1. non-crystalline (SnO2)0.54(ZnO)0.27(BaO)0.1(ZrO2)0.09: ML-r2SCAN with HSE06's shift (remark: a learned potential made the glass; this method failed a lab check) predicted Tauc band gap 2.79 eV
2. Mo3SiB4 (10-11) surface in P-6m2, No. 187: ML-DFT (PBEsol) electron work function 4.73 eV
3. Si4H4CuN3O3 in Pnma, No. 62: ML-HSE06 hybrid DFT predicted electronic band gap 4.18 eV
4. non-crystalline Sc0.58Ga0.42O1.018N0.321: an ML model of a learned potential ρ 4.15 g/cc
5. Rh2Pt2Ge3 in I4mm: ML-DFT-LDA K_0 204 GPa
6. non-crystalline (SiO2)0.649(P2O5)0.23(Al2O3)0.122: ML-r2SCAN with HSE06's shift (remark: a learned potential made the glass; this method failed a lab check) predicted Tauc band gap 7.50 eV
7. C12H20MgN2 in P-1, temperature: 300: ML-r2SCAN meta-GGA mean κ_lat at 300 K with no phonon–isotope scattering (r2SCAN phonon BTE) 1.78 W/m-K
8. monolayer SnO on NbC(100): ML-r2SCAN+rVV10 rigid work of separation 0.66 J/m^2
9. non-crystalline Ge4Si15Te81 (at.%): ML-r2SCAN+D3 (remark: a learned potential made the glass) predicted E_gap (excl. tail states) 1.05 eV
10. AuSn on a Si(110) substrate, with H segregation: ML-r2SCAN with HSE06 band edges (remark: this method failed a lab check) barrier height Φ_Bn 0.68 eV
11. CsSr6PrZr3P4O24 in P-1: ML-HSE06 hybrid DFT (remark: 4f levels left out) predicted electronic band gap 5.66 eV
12. Au3InBi2 (131) surface in Cmcm, No. 63: ML-r2SCAN meta-GGA electron work function 4.31 eV